Estimates, from a fitted model

Columns: ML-estimated lattice constant a [ångströms]; ML-estimated thermal conductivity κ [W/(m K)]; ML-estimated bulk modulus K [GPa]; ML-estimated Young's modulus E [GPa]
Cs5Br9 (R-3c, no. 167): 9.38 0.50 9.9 11.1
Rb2FeF6 (Fm-3m, no. 225): 8.12 1.27 19.0 22.5
NaGaSi (P6/mmm, no. 191): 4.113 4.97 37.7 55
Sm2Co4Mg17 (I-42m, no. 121): 10.28 18.5 53 79
CaKBi (P-62m): 7.79 1.57 25.6 35.1
CsNdSe2 (R-3m, no. 166): 4.359 1.62 36.3 53
LiCdAs (F-43m): 6.43 4.55 52 81
Rb4Zr5Se12 (P-3m1): 5.918 1.05 31.7 45.4
MgMn2 (P63/mmc, no. 194): 4.966 10.6 85 124
CsCeF4 (P-6, no. 174): 7.23 1.42 43.3 54
VPb2 (P6222, no. 180): 6.53 2.83 56 69
Zn(AlGe)2 (P-3m1, no. 164): 4.390 12.4 69 83
PrI3O12 (P63/m, no. 176): 8.89 2.12 42.2 56
Ca2MnSi2Se7 (P-421m, no. 113): 9.47 1.06 42.4 46.7
La6Co(GeS7)2 (P63, no. 173): 10.64 1.19 61 72
NbVCSe (P63/mmc): 3.232 14.0 176 223